Estimates for ideal, clean interfaces

According to ML-predicted r²SCAN+rVV10, a hexagonal TiSe(10-10)/TiSi2(010) (Cmcm) stack has a work of separation of 3.28 J/m².